Estimates for ideal, clean interfaces

Compound, Theory, Remark, Work of separation (WoS) [J/m^2]
SrNb4O6(001) on LuPd(100), ML-estimated r2SCAN+rVV10, -, 2.4
C2/m Nb2Se(100) on P63/mmc Ti2GaN(0001), ML-estimated r2SCAN+rVV10, -, 3.2
RuSi(100) on BaNiO3(11-20), ML-estimated r2SCAN+rVV10, -, 1.8
PtSi(101) on Ti2AlN(10-10), ML-estimated r2SCAN+rVV10, -, 2.2
MgB4(101) on ZnSe(110), ML-estimated r2SCAN+rVV10, -, 1.2
CaAg(111) on MnAl(001), ML-estimated r2SCAN+rVV10, -, 2.1
P63/mmc Ti2GaC(0001) on R-3 SbI3(01-12), ML-estimated r2SCAN+rVV10, this method failed a lab check: work of separation, 2.7
Fd-3m YIr2(111) on Fm-3m Yb(111), ML-estimated r2SCAN+rVV10, -, 2.8